Estimates, from a fitted model

ML-estimated Young's modulus [GPa]:
Ti0.22Hf0.78B2 | 552
NbPV | 315
BeS0.02O0.98 | 355
Mn0.75Cu2.25PdN0.89 | 145
Ti3AlN | 232
cubic MgSe2 (space group No. 227) | 77
Nb0.2Co2.8 | 217
TiB0.7208C0.2402 (space group Fm-3m) | 413
Ti0.2Ta0.8C | 524
Bi2Hf | 93
Ti0.62Zr0.38B2 | 551
Y0.108Hf0.432Nb0.22Cr0.24C | 393
P3Zr4NO2 | 177
LiCSeO | 27.8
CeTb | 42.1
Fe6Si7Ni16 G-phase | 196
Yb2Y6CS10 | 98
Ti0.4CMo0.6 | 490
Nb4HfC4N | 447
Ta0.37V0.63C | 490
Hf0.51Zr0.49Si2 | 240
Ti3Si0.33Ge0.67C2 | 317
Ni4Ir | 252
Hf0.36Nb0.64B2 | 543